Estimated by a model fitted to DFT

With ML-predicted HSE06, we obtain for Ba on Hf's site next to a vacancy of Hf in ferroelectric orthorhombic HfO2 (remark: shallow levels aren't counted) a -2/-4 ionization level above the VBM of 2.18 eV.
Calculations on a complex of Hf on the Zn site and Li at a Zn site in zinc-blende ZnSe with ML-predicted HSE06 (remark: shallow levels aren't counted) yield a position of the +1/0 level above the VBM of 2.32 eV.
With ML-HSE06, we obtain for Ag on Si's site next to C on N's site in beta-Si3N4 (remark: shallow levels aren't counted) a transition level above valence band (-3/-4) of 4.41 eV.
With ML-estimated HSE06, we obtain for the Li_Ga-Sc_Ga complex in beta-Ga2O3 (space group C2/m) (remark: shallow levels aren't counted) a 0/-1 level, VBM-referenced of 1.37 eV.